Calculated results with some random noise added

According to approximate HSE06, a nearest-neighbor pair of a V_Si vacancy and a B atom occupying a Si site in 4H-SiC (space group P63mc) (remark: B_Si–v_Si can rearrange into a lower defect; v_Si can rearrange into a lower defect) has a binding energy (positive if they attract) (B_Si(-1) + v_Si(0) → B_Si–v_Si(-1)) of 0.4 eV.
At the approximate HSE06 level, the +3 state of In on interstitial sites in ZrSiO4 (zircon-type) shows a migration barrier (along [0 0 1]) of 0.38 eV.
At the approximate HSE06 level, a complex of N at an O site and Ta at a Hf site in monoclinic HfO2 (space group P21/c) (remark: the host may rearrange around N_O–Ta_Hf(+5)) shows an energy of the +5/+3 transition above the valence band top of 1.34 eV.
According to approximate HSE06, Fe substituting for Ga and the C-on-O substitution side by side in β-Ga2O3 (space group C2/m) (remark: the host may rearrange around C_O–Fe_Ga(+6); C_O–Fe_Ga(+6) may not be converged; C_O(+5) may not be converged) has a pair binding energy for a Fermi level at the host's own trapped hole's level of 2.39 eV.
At the approximate HSE06 level, substitutional F on the O sublattice next to a Zr_Si substitution in α-quartz SiO2 (remark: the host may rearrange around F_O(0)) shows a neutral complex dissociation energy of 0.73 eV.
At the approximate HSE06 level, N on O's site next to N on O's site in α-Al2O3 shows a transition level above valence band (-1/-2) of 3.25 eV.
At the approximate HSE06 level, the Bi_Si-Cl_i pair in diamond cubic Si shows a binding energy at E_F = the conduction band's bottom of 0.22 eV.
According to approximate HSE06, In(B) diffusing via V(B) carrying total charge -3 in cubic BN has a rate-limiting migration barrier (in all three dimensions) of 3.47 eV.
At the approximate HSE06 level, the C_O-W_Hf pair in HfZrO4 (space group Pc) (an ordered alloy) shows an energy of the 0/-1 transition above the valence band top of 3.87 eV.
At the approximate HSE06 level, the Ge vacancy in germanium (remark: at or just beyond a band edge in HSE06) shows a thermodynamic charge transition level (+1/0) from the valence band of -0.32 eV.
According to approximate HSE06, interstitial H next to the Al_Ga substitutional defect in wurtzite GaN has a binding energy of the pair in charge state -1 of 0.22 eV.
At the approximate HSE06 level, the 1NN complex of the La-on-Hf substitution with the H interstitial in hafnon, HfSiO4 shows a binding energy of the pair in charge state -2 of -0.01 eV.